Machine-learning estimates, not calculations

When manganese at a hafnium site next to a nitrogen atom occupying an oxygen site in HfO2 (Pca21) is calculated with ML-predicted HSE06, the pair binding energy at total charge +2 is 1.57 eV. We ran ML-predicted HSE06 on a nearest-neighbor pair of substitutional Y on the Ga sublattice and Ca replacing a Ga atom in β-Ga2O3 (remark: shallow levels aren't counted) and found that its E(+1/0) − E_VBM is 0.55 eV. When vacancy-mediated sulfur diffusion in SiC (F-43m) (3C, on C's site, paired with a vacancy of C, charge 0) is calculated with ML-predicted r2SCAN, the migration barrier is 4.19 eV. We ran surrogate HSE06 on a nearest-neighbor pair of substitutional Nb on the Al sublattice and a C_Al substitution in θ-Al2O3 (C2/m) and found that its pair binding energy for a Fermi level at the conduction band's bottom is 1.49 eV.